| Crystal | Symmetry | Case | Theory | Defect formation energy [eV] |
|---|---|---|---|---|
| InGa3O6 | C2 | neutral O vacancy, O-rich | ML-DFT-r2SCAN | 4.22 |
| Co2PdC | P63/mmc | neutral Pd vacancy, Pd-rich | ML-DFT-r2SCAN | 1.25 |
| Ru₂SiS₅ | Fddd, orthorhombic | neutral Ru vacancy, Ru-rich limit | ML-r2SCAN+U | 2.30 |
| NbCuGe | P3̄, trigonal | neutral Nb vacancy, Nb-rich limit | ML-DFT-r2SCAN | 1.92 |